A fitted model's guesses for materials that may not exist (not first-principles results):

When amorphous Si50Mg50 oxynitride with 10% N is calculated with ML-r2SCAN meta-GGA (remark: a learned potential made the glass), the estimated gap with tail states is 3.62 eV.

We ran ML-HSE06 hybrid DFT on a-Al–Sc–O–N (39.2 at.% Al, 4.4 at.% Sc, 38.3 at.% O and 18 at.% N) (remark: a learned potential made the glass) and found that its estimated gap with tail states is 3.99 eV.

When a-SiAsTeSe (atomic ratio Si:As:Te:Se = 24:3:48:25) is calculated with ML-HSE06 hybrid DFT (remark: a learned potential made the glass), the estimated gap without tail states is 1.89 eV.

We ran ML-HSE06 hybrid DFT on amorphous Si54Al39Sc7 oxide (remark: a learned potential made the glass) and found that its estimated gap with tail states is 5.68 eV.